Rough figures, taken from calculations and perturbed at random

formula	symmetry	case	theory	migration energy in the (1 0 0) plane [eV]
HfO$_{2}$	P2$_{1}$/c, no. 14	argon hopping between interstitial positions, monoclinic, neutral	approximate r2SCAN	2.04